# Predictions of a model fitted to DFT for materials that may not exist (not simulated directly)

[ML-PBEsol] (10-12) Au3 Hf5 surface in P63/mcm, No. 193: work function = 4.06 eV
[ML-r2SCAN] La6In5 in Immm, (123) surface: work function = 3.24 eV
[ML-r2SCAN] (112) Cu4 Hf1 Mg8 surface in I4/mmm, No. 139: work function = 3.64 eV
[ML-r2SCAN] (001) Cs1 O10 Sn2 Ta6 surface in Cmmm, No. 65: work function = 2.21 eV
[ML-r2SCAN] (11-20) Ga1 Hf2 surface in P63/mmc, No. 194: work function = 4.25 eV
[ML-r2SCAN] (001) Ni1 P1 Sc1 surface in Pnma, No. 62: work function = 3.53 eV
[ML-r2SCAN] (221) Ge2 Hf3 surface in P4/mbm, No. 127: work function = 4.02 eV
[ML-r2SCAN] (010) Ba1 N3 Ti2 surface in Immm, No. 71: work function = 2.21 eV
[ML-r2SCAN] (111) Pt1 Sr3 surface in I4/mmm, No. 139: work function = 2.56 eV
[ML-r2SCAN+rVV10] (110) Pd1 Ru1 Sr1 surface in P213, No. 198: work function = 2.69 eV
[ML-PBEsol] (110) Cu8 Rh1 surface in I4/mmm, No. 139: work function = 4.72 eV
[ML-r2SCAN] (001) Hf1 Mg3 surface in Pmmn, No. 59: work function = 3.80 eV